SrAgAs [P-6m2]; ML-HSEsol; predicted energy gap including spin-orbit interaction 0.18 eV